Estimated by a model fitted to DFT

Calculations on Rh2P(111) deposited on PaAs2(001) with ML-r²SCAN+rVV10 yield a work of separation W_sep of 2.15 J/m^2. With ML-r²SCAN+rVV10, we obtain for P-31m Li2ZrF6(10-10) on Fm-3m Na2Te(110) a work of separation W_sep of 0.4 J/m^2. Calculations on NiMnSb(111) deposited on CuAl2(110) with ML-r²SCAN+rVV10 yield a work of separation W_sep of 2.67 J/m^2. With ML-r²SCAN+rVV10, we obtain for Co2MnSn(100) deposited on Sr3As4(110) (remark: this method failed a lab check: work of separation) a work of separation W_sep of 2.38 J/m^2. Calculations on cubic C(100) deposited on LaOCl(001) with ML-r²SCAN+rVV10 yield a work of separation W_sep of 0.47 J/m^2. With ML-r²SCAN+rVV10, we obtain for TiN(001) on top of rock salt-type ScN(001) (remark: this method failed its lab check) a work of separation W_sep of 0.86 J/m^2. Calculations on P-3m1 Ta2C(01-11) on Fd-3m Ge(100) with ML-r²SCAN+rVV10 (remark: this method failed a lab check: work of separation) yield a work of separation W_sep of 2.38 J/m^2. Calculations on NaH(100) deposited on ScVO4(101) with ML-r²SCAN+rVV10 yield a work of separation W_sep of 0.92 J/m^2. With ML-r²SCAN+rVV10, we obtain for Pd(111) on top of β-NaFeO2-type MgSiN2(100) (remark: this method failed its lab check) a work of separation W_sep of 2.3 J/m^2. With ML-r²SCAN+rVV10, we obtain for LuMg(100) deposited on AgLaOS(001) (remark: this method failed a lab check: work of separation) a work of separation W_sep of 3.13 J/m^2. With ML-r²SCAN+rVV10, we obtain for Na2Se(111) deposited on ZnGa2O4(100) a work of separation W_sep of 0.93 J/m^2. With ML-r²SCAN+rVV10, we obtain for LiPb(01-12) deposited on Pr2O2Te(103) (remark: this method failed a lab check: work of separation) a work of separation W_sep of 0.74 J/m^2. With ML-r²SCAN+rVV10, we obtain for Pm-3m MgAg(111) on Pnma SnSe(100) (remark: this method failed a lab check: work of separation) a work of separation W_sep of 0.91 J/m^2. Calculations on LaRu2(110) deposited on Cu3NbS4(110) with ML-r²SCAN+rVV10 (remark: this method failed a lab check: work of separation) yield a work of separation W_sep of 2.66 J/m^2. With ML-r²SCAN+rVV10, we obtain for TiAl3(001) deposited on Sc2Si2O7(110) (remark: this method failed a lab check: work of separation) a work of separation W_sep of 1.28 J/m^2. Calculations on KH(110) deposited on ZnGeAs2(101) with ML-r²SCAN+rVV10 yield a work of separation W_sep of 0.86 J/m^2.